These notes report only estimates from a machine-learned model of what the named methods would give, not calculations or measurements. Some random noise has been added.

Within surrogate HSE, the pairing energy (isolated defects minus complex) for neutral pair from neutral constituents for the (W_Si–Ba_Si) defect complex in zinc blende Si₀.₅Ge₀.₅ (ordered mixed crystal) comes to about 0.9 eV.
Next is the complex formed by B on the Si site and Ni on the Si site in zinc-blende Si$_{0.5}$Ge$_{0.5}$ (F-43m, an ordered alloy), where surrogate HSE puts the E$_b$ (neutral defects, > 0 is attractive) at 0.21 eV.
System: a single In4V defect in diamond-cubic Ge (Fd-3m) with one C atom in an interstitial position attached; functional: surrogate HSE; incremental binding energy (separate cluster and interstitial minus the combined complex, all neutral): 2.8 eV.
Modelling a single Na interstitial bound to a vacant site bordered by four Sb in substitutional positions in diamond-cubic Ge (Fd-3m) (remark: all defects neutral) with surrogate HSE, one finds that the stepwise interstitial binding energy is about 1.1 eV.
Using surrogate HSE, we find that the interstitial-to-cluster binding energy for Cr at an interstitial site attached to a dopant-vacancy complex of composition P4V in α-Ge (remark: all defects neutral) is 3.17 eV.
